{"formula": "trigonal CaBa2O3", "sg": "P-3m1", "case": "F_i center", "xc": "an ML model of the study of a defect (r²SCAN, against HSE06's band edges, with one trapped carrier's self-interaction removed)", "remark": "further charges may be stable", "E_f(defect) at E_F = (E_V + E_C)/2 for the most favorable chemical potentials [eV]": 0.95}
{"formula": "monolayer SnS on PdBi2", "xc": "ML-r²SCAN+rVV10 with HSE06 band edges", "remark": "this method failed a lab check", "Schottky barrier Φ_n [eV]": 0.79}
{"formula": "(20-1)-oriented monoclinic CrNaP2O7 surface", "sg": "C2", "xc": "ML-r²SCAN+U", "valence band maximum below the vacuum level [eV]": 6.53}
{"formula": "orthorhombic AlSc2AsO7", "sg": "Pbcn", "xc": "ML-r²SCAN, quasi-harmonic to first order", "mean linear thermal expansion coefficient at 300 K from r2SCAN [ppm/°C]": 5.6}
{"formula": "trigonal AlSiP", "sg": "P3m1", "case": "Sb_P center, at the chemical potential limit most favorable to the defect", "xc": "ML-r²SCAN with HSE06 band edges", "remark": "further charges may be stable", "defect formation enthalpy with the Fermi energy at midgap [eV]": 0.44}
{"formula": "bilayer CoPt2", "xc": "ML-r²SCAN+rVV10", "remark": "this method failed a lab check", "work of adhesion (W_ad) [J/m2]": 0.446}
{"formula": "Mg0.9375Cd0.0625S/Al0.125Ga0.875As0.625Sb0.375 heterojunction, pseudomorphic on InP(001)", "xc": "ML-HSE06 + SOC", "remark": "this method failed a lab check", "CBO (Al0.125Ga0.875As0.625Sb0.375 relative to Cd0.0625Mg0.9375S) [eV]": -0.47}
{"formula": "crystalline NbPd on a-HfO2, with 2 interfacial O atoms per nm²", "xc": "ML-DFT (r2SCAN)", "remark": "a learned potential made the glass", "unrelaxed W_sep [J/m2]": 3.18}
{"formula": "Ca2Sc6S9", "sg": "P-31m", "xc": "ML-r²SCAN+rVV10", "shear modulus of elasticity [GPa]": 52}
{"formula": "cubic Ru2Lu2S7", "sg": "Fd-3m", "xc": "ML-DFT (r2SCAN)", "m_e* [m₀]": 0.65}
{"formula": "RbTaTe5", "sg": "P21/c", "xc": "ML-r²SCANh", "static relative permittivity": 16.3}
{"formula": "triclinic AlMgBO4", "sg": "P1", "xc": "ML-DFT (r2SCAN)", "m_e* [m₀]": 0.49}
{"formula": "TlBiTeSe", "sg": "R3m", "xc": "ML-r²SCAN+rVV10", "estimated VBM–CBM gap [eV]": 0.56}
{"formula": "Sc4Ge2TeSe7", "sg": "Fd-3m", "case": "Na on Sc's site, in the growth that favours it most", "xc": "ML-r²SCAN with HSE06 band edges", "remark": "further charges may be stable", "defect formation enthalpy with the Fermi energy at midgap [eV]": -0.30}
{"formula": "monoclinic TcRe2Sr6Na3N12", "sg": "Cm", "xc": "ML-DFT (r2SCAN)", "m_e* [m₀]": 2.30}
{"formula": "monoclinic Pt24Ta11Li", "sg": "C2", "xc": "ML-DFT (PBEsol)", "bulk modulus [GPa]": 268}
{"formula": "InAlAs2 (110)/Nb3Ge interface", "xc": "ML-DFT (r2SCAN)", "interfacial energy σ [J/m2]": 0.73}
{"formula": "MgAl7Cu24Ag3S35", "sg": "Pmmm", "xc": "ML-DFT (r2SCAN)", "estimated VBM–CBM gap [eV]": 0.00}
{"formula": "cubic RhRuMnTi", "sg": "F-43m", "xc": "ML-DFT (r2SCAN)", "electron-phonon resistivity at 300 K [uOhm cm]": 23.9}
{"formula": "orthorhombic NbPuCsO6", "sg": "Imma", "xc": "ML-DFT (r2SCAN)", "m_e* [m₀]": 3.4}
{"formula": "trigonal V2NbBaO8", "sg": "P-3m1", "xc": "ML-r²SCAN+U", "shear modulus of elasticity [GPa]": 28.1}
{"formula": "CdS (0001)/IrO2 interface", "xc": "ML-DFT (r2SCAN)", "interfacial energy σ [J/m2]": 0.09}
{"formula": "(130)-oriented tetragonal Ni4UC4 surface", "sg": "I4/m", "xc": "ML-DFT (r2SCAN)", "E_ads of H2O (r2SCAN) [eV]": -0.76}
{"formula": "orthorhombic Sr3B4Sb2Te6Se12", "sg": "Cmc21", "xc": "ML-r²SCAN+rVV10", "m_e* [m₀]": 0.68}
{"formula": "Si47Te46Ge7 glass", "xc": "ML-r²SCAN+rVV10", "remark": "a learned potential made the glass", "formation energy per atom [eV per atom]": 0.08}
{"formula": "Se58Ge42 glass", "xc": "an ML model of a learned potential", "dens. [g/cc]": 4.47}
{"formula": "tetragonal CrOF3", "sg": "P41", "xc": "ML-r²SCAN+U", "shear modulus of elasticity [GPa]": 18.9}
{"formula": "Cs2MgF4", "sg": "I4/mmm", "xc": "ML-DFT (r2SCAN)", "bulk modulus [GPa]": 37.6}
{"formula": "Ti2O3 (01-12)/KF (100) interface", "xc": "ML-r²SCAN+rVV10 with HSE06 band edges", "remark": "this method failed a lab check", "Schottky barrier Φ_n [eV]": 0.71}
{"formula": "orthorhombic InCuSeS", "sg": "Pmm2", "case": "Se_S center", "xc": "ML-r²SCAN with HSE06 band edges", "remark": "further charges may be stable", "E(0/-) - E_VBM [eV]": 1.21}
{"formula": "Sc3Pd2", "sg": "P-3m1", "xc": "ML-DFT (r2SCAN)", "E_form [eV per atom]": -0.69}
{"formula": "Bi7O5F11", "sg": "C2", "case": "(401) surface", "xc": "ML-DFT (PBEsol)", "valence band maximum below the vacuum level [eV]": 6.52}